Estimates, from a fitted model

ML-estimated formation enthalpy [eV/atom]
YO(BrO3): -1.52
BaIn2: -0.50
La₂GaNi₉: -0.32
Hg₂C₆: 0.50
Cu₇NiSn₂: -0.07
MgSb₂: -0.27
AlH2BrO2: -1.89
Cs₃Ag(MoO₄)₂: -1.96
Cd₂Si: 0.02
CaBr2O2: -1.48
Zn₂RhF₇: -2.28
RbHgBr3: -1.19
Ba₂CaAs₄H₆O₁₆: -1.89
Na3Bi0.7Y0.3O4: -1.81
SPd₆Ge₆: -0.44
Sc5Ge3: -0.96
Al₂Cr₃O₁₂: -2.13
TlSF: -1.10
BaSiS3: -1.65
FeAg₂GeS₄ (I4̄2m, #121): -0.42
MnNiTeS: -0.54
TiCo₂P: -0.80
TlSn₂Cl₅: -1.13
Co₂Sb: -0.06